Estimates, from a fitted model

# ML-estimated highest phonon frequency [cm^-1]; ML-estimated volume per atom [Å³]; ML-estimated Debye temperature [K]; ML-estimated bulk modulus K [GPa]; ML-estimated thermal conductivity [W/m·K]
Cr5B2As | 640 10.61 610 190 12.5
Ag3PS3 | 500 20.6 150 34 0.370
Ba2CuCrO6 | 860 14.62 310 73 1.60
Pt2Pd10Eu | 230 15.86 250 170 35.3
LiSeSnN | 630 18.32 300 58 6.3
V2ZnH7NO8 | 2900 9.62 380 44 1.37
RuS1.75O0.2 | 510 14.47 520 190 12.2
Re2La2O7 | 740 13.00 400 150 3.17